Estimated by a model fitted to DFT

| crystal | theory | remark | W_sep [J/m²] |
|---|---|---|---|
| R-3m CaCN2(01-12) on Fd-3m C(111) | ML-estimated r2SCAN+rVV10 | - | 1.47 |
| arsenic telluride (001) with a manganese telluride (0001) overlayer | ML-estimated r2SCAN+rVV10 | - | 0.45 |
| vanadium (110) with a hexagonal cobalt (10-11) overlayer | ML-estimated r2SCAN+rVV10 | - | 5.67 |
| Mo-ended dimolybdenum boride (001)/cadmium (0001) interface | ML-estimated r2SCAN+rVV10 | this method has passed no lab check, and failed one on pairs that react | 2.66 |
| aluminum fluoride (01-12) with a Si2CN4 (100) overlayer | ML-estimated r2SCAN+rVV10 | - | 0.87 |
| Co(0001) on V2C(111) (ζ-Fe2N structure) | ML-estimated r2SCAN+rVV10 | this method has passed no lab check, and failed one on pairs that react | 3.9 |
| Mo3Ge (100) with a zirconium nitride (100) overlayer | ML-estimated r2SCAN+rVV10 | - | 2.9 |
| Pnma Ni2Si(100) on P63/mmc Ti2AlN(0001) | ML-estimated r2SCAN+rVV10 | - | 4.91 |
| Ti2GaC (0001) with a Cu3Sn (100) overlayer | ML-estimated r2SCAN+rVV10 | - | 3.74 |
| ditungsten carbide (101)/ruthenium (0001) interface | ML-estimated r2SCAN+rVV10 | this method has passed no lab check, and failed one on pairs that react | 4.87 |
| dizirconium silicide (211) with an aluminum diboride (10-12) overlayer | ML-estimated r2SCAN+rVV10 | - | 3.64 |
| Nb2Se3 (10-1) with a HgIn (11-20) overlayer | ML-estimated r2SCAN+rVV10 | - | 0.65 |
| Ba3TiS5 (001) with an Y2BiO2 (001) overlayer | ML-estimated r2SCAN+rVV10 | this method failed a lab check: work of separation | 1.12 |
| ErAuSn (110) with an aluminum (111) overlayer | ML-estimated r2SCAN+rVV10 | this method failed a lab check: work of separation | 1.97 |
| titanium disilicide (111) [Fddd] with a PdHg (101) overlayer | ML-estimated r2SCAN+rVV10 | - | 2.08 |
| LaRu2 (111) with a copper (111) overlayer | ML-estimated r2SCAN+rVV10 | - | 2.51 |
| aluminum carbide (0001) with a Sc3InN (110) overlayer | ML-estimated r2SCAN+rVV10 | this method failed a lab check: work of separation | 1.43 |
| Ta3B2 (110) with a ScRh3 (110) overlayer | ML-estimated r2SCAN+rVV10 | - | 5.22 |
| I-42d CuInSe2(101) on Pnnm CaCl2(100) | ML-estimated r2SCAN+rVV10 | - | 0.42 |
| nickel carbide (11-23) with an YCo5 (10-10) overlayer | ML-estimated r2SCAN+rVV10 | - | 4.11 |
| SnF3 (100) with a copper germanium telluride (010) overlayer | ML-estimated r2SCAN+rVV10 | this method failed a lab check: work of separation | 0.32 |
| Sr4As2O (001) with a cadmium telluride (100) overlayer | ML-estimated r2SCAN+rVV10 | - | 0.79 |
| Sr3As4 (010) with a thulium (0001) overlayer | ML-estimated r2SCAN+rVV10 | this method failed a lab check: work of separation | 1.94 |
| Pd7Se4 (010) with an Y3Ge4 (001) overlayer | ML-estimated r2SCAN+rVV10 | - | 3.08 |